ML-r2SCAN meta-GGA predicts that Ni2SnTe3 (space group #4) has an estimated bandgap energy of 0.00 eV.